Estimated by a model fitted to DFT

{"formula": "monoclinic HfO2", "sg": "P2_1/c", "case": "complex formed by a Ca dopant on a Hf site and the C interstitial", "xc": "ML-HSE06", "binding energy (Fermi level at the host's own trapped hole's level, energy cost of separating the pair) [eV]": 0.52}